{"formula": "Ba2ZrO4", "sg": "I4/mmm", "xc": "ML-DFT (r2SCAN)", "F_vib including zero-point energy at 100 K [meV per atom]": 43.2}
{"formula": "Ba2SrO3", "sg": "P-3m1", "xc": "ML-DFT (r2SCAN)", "F_vib including zero-point energy at 100 K [meV per atom]": 28.6}